A fitted model's guesses for real and hypothetical materials (not calculations).

ML-r2SCAN gives the (10-11) surface plane of Ca2Pb (P63/mmc) a work function φ of 2.9 eV.

ML-BEEF-vdW, on RPBE's structures predicts that the (111) surface plane of CuSn2 (Fm-3m) has an E_ads of CO (BEEF-vdW) of -0.2 eV.

ML-r2SCAN gives the (211) surface plane of SrAl2SnN4 (Im-3m) an ionization potential (IP) of 3.8 eV.

ML-HSE06 gives O at the As position (O_As) in luzonite-type InGa3As4 (remark: further charges may be stable) a (0/−1) thermodynamic transition level above the valence band edge of 0.9 eV.

ML-r2SCAN gives GaLa7O12 (R-3) an orientation-averaged linear expansion coefficient α(300 K) of 8 ppm/K.

ML-r2SCAN gives LaMg2ScO5 (Cmcm) a me* of 1.0 m_0.

ML-r²SCAN+U predicts that Na2Ni2MnO6 (C2/m) has a me* of 3 m_0.

an ML model of a learned potential gives amorphous Si25.9Sc10.6O55.3N8.3 a density of 2.7 g/cm^3.

ML-r2SCAN gives Hf dissolved in Cu at 900 K a grain boundary segregation free energy of -0.8 eV.

ML-RPBE gives the (111) surface plane of DyTa8NbHg10 (Cmmm) a RPBE-calculated sulfur adsorption energy ΔE_S* of -2.5 eV.

an ML model of a learned potential predicts that amorphous Ga11Si9Se64Te16 has a density of 4.3 g/cm^3.

ML-r2SCAN gives the (21-31) surface plane of ScAlF6 (R-3) an ionization potential (IP) of 9.8 eV.

ML-r²SCAN+rVV10 with HSE06 band edges predicts that Pb(111)/ML WSi2N4 (remark: this method failed a lab check) has a barrier height ΦBn of 0.6 eV.

ML-r2SCAN predicts that P dissolved in Pt at 450 K has a grain boundary segregation free energy of -1.5 eV.

an ML model of a dielectric-dependent hybrid+SOC predicts that the Bi0.5Y0.5ScO3–BiScO3 heterointerface on LaScO3(001) (remark: this method failed a lab check) has a ΔEc (BiScO3 relative to Y0.5Bi0.5ScO3) of -0.7 eV.

ML-r²SCAN+rVV10 gives the (201) surface plane of Sc4GeTe3 (Cmmm) a surface energy γ of 0.7 J m-2.